ML-HSE predicts that CdFe₂Te₄ (P2₁) has an optical dielectric constant of 9.3. ML-r²SCAN gives LiSr₂AgO₄ (P4/mmm) an optical dielectric constant of 4.83. ML-r²SCAN+U and HSE06 predicts that Na3TiV4FeO14 (C2/c) has an optical dielectric constant of 4.19. ML-HSE predicts that K₆Hf₃SnTe₂₀Pb₁₀ (P1̄) has an optical dielectric constant of 10.6. ML-r²SCAN and r²SCAN+rVV10 predicts that NbO2Br (Pnma) has an optical dielectric constant of 4.97. ML-HSE predicts that Al₂Mg₂RuH₈ (P6̄) has an optical dielectric constant of 5.06. ML-HSE predicts that Te₂PtSO₄ (Pbcm) has an optical dielectric constant of 5.68. ML-r²SCAN and r²SCAN+rVV10 predicts that Cs₂SnAs₂ (Ibam) has an optical dielectric constant of 5.85. ML-r²SCAN predicts that B₄O₃N₂ (I4̄m2) has an optical dielectric constant calculated with r2SCAN of 3.26. ML-r²SCAN gives CaH₄Cr₄O₆ (C222₁) an optical dielectric constant of 5.77. ML-HSE gives TaNb₂As₃O₁₅ (Fddd) an optical dielectric constant of 3.75. ML-HSE gives AcSbSe₃ (P2₁/m) an optical dielectric constant of 10.5.